About these data: all values are estimated by a machine-learned model of the named method and are neither calculated nor measured. Some random noise has been added.

Modelling a single Si atom replacing O with an interstitial Hf atom as its nearest neighbour in fluorite CeO2 with estimated HSE06, one finds that the neutral-pair binding energy is 1.0 eV.
In the estimated HSE06 description of the Sb_F substitutional defect directly beside Ti at an interstitial site in CaF2, the binding energy (separated minus paired, all defects neutral) is 4.20 eV.
Estimated neutral-pair binding energy (positive when the pair is more stable than its separate neutral parts) for β-Ga2O3 with a single Li atom replacing Ga sitting right next to Ag occupying one Ga site (estimated HSE06): 1.2 eV.
In the case of substitutional W on the Zr site adjacent to a single Fe interstitial in HfZrO4 (Pc), the binding energy (energy released when two neutral defects form a neutral pair) from estimated HSE06 is 3.3 eV.
We report the estimated HSE06 pair binding strength (energy by which the neutral pair lies below its separate neutral constituents) for interstitial Ta and one F atom in place of a host O atom in adjacent positions in the Cu2O (Pn-3m) lattice as 0.39 eV.
Property: defect-pair binding energy (all species neutral, positive for attraction); system: a pair of adjacent defects in zinc-blende ZnSe comprising the Ru interstitial and the Mo_i defect; estimated HSE06 value: 1.81 eV.
According to estimated HSE06, the pairwise binding energy for a single Si atom replacing O as a nearest neighbour of an extra Pd atom between lattice sites in quartz-type GeO2 (remark: all defects neutral) equals about 4.2 eV.
With estimated HSE06, the neutral binding energy (referenced to the two isolated neutral defects, positive if pairing is favoured) for a pair of adjacent defects in InGaAs2 comprising the V_In defect and the Na-on-In substitution is about 0.9 eV.
Modelling interstitial N paired with the Ni_Si substitutional defect at nearest-neighbour distance in orthorhombic Si2N2O with estimated HSE06, one finds that the neutral binding energy (referenced to the two isolated neutral defects, positive if pairing is favoured) is 1.79 eV.
With exchange and correlation described by estimated HSE06, the association energy (energy released on pairing, with all species neutral) for substitutional Co on the W site as a nearest neighbour of Co substituting for W in WSe2 (P63/mmc) is 0.8 eV.
Method: estimated HSE06; property: pair binding energy (neutral charge states, negative if unbound); structure: the first-neighbour pair formed by a single Mn interstitial and C substituting for Te in zinc-blende ZnTe; value: 3.5 eV.
